Machine-learning estimates for real and hypothetical materials (not first-principles results)

1. bilayer CdTiCl3: ML-r2SCAN+rVV10 (remark: this method failed a lab check) work of separation 0.208 J m⁻²
2. Li6PS5I (Cc): ML-r2SCAN meta-GGA B_0 27.7 GPa
3. orthorhombic GaO2H(100)/cubic InP(110) junction: ML-r2SCAN+rVV10 (remark: this method failed a lab check) work of separation 0.42 J m⁻²
4. Fe3Ba2K3F15 (Aea2): ML-r2SCAN+U and HSE06 static dielectric constant κ 9.7
5. Ca2N on Ga2AsP(001): ML-r2SCAN meta-GGA areal energy density of the interface -0.56 J m⁻²
6. Ca2OHBr (P21/m): ML-r2SCAN meta-GGA clamped-ion dielectric permittivity ε(∞) 3.44
7. amorphous germanium-silicon-arsenic-selenium-sulfur (12 at.% Ge, 15 at.% Si, 28 at.% As, 6 at.% Se and 39 at.% S): ML-r2SCAN+D3 (remark: a learned potential made the glass) energy of formation -0.26 eV/atom
8. cubic FeNi3(100)/trigonal La2O2S(0001) junction: ML-r2SCAN+rVV10 (remark: this method failed a lab check) work of separation 1.62 J m⁻²
9. LiPrO2 (P21/c), C on O's site: ML-r2SCAN with HSE06 band edges (remark: further charges may be stable; 4f levels left out) charge-state transition level (0/−) referenced to the VBM 2.77 eV
10. GaMg14Y (Amm2): ML-r2SCAN meta-GGA Drude plasma frequency 4.30 eV
11. amorphous germanium-arsenic-selenium-sulfur (7 at.% Ge, 19 at.% As, 53 at.% Se and 21 at.% S): ML-r2SCAN+D3 (remark: a learned potential made the glass) predicted bandgap energy with band tails omitted 1.83 eV
12. Ga2Mg2PN5(10-1) slab (Cm), from the bulk band edges: ML-r2SCAN+rVV10 VBM depth below vacuum 5.00 eV